Calculated results with some random noise added

Q: What does approximate HSE06 give for an Al-for-Hf substitution neighboring the Li interstitial in monoclinic HfO2?
A: The binding energy (positive if they attract) (Fermi level at mid-gap) is 1.16 eV.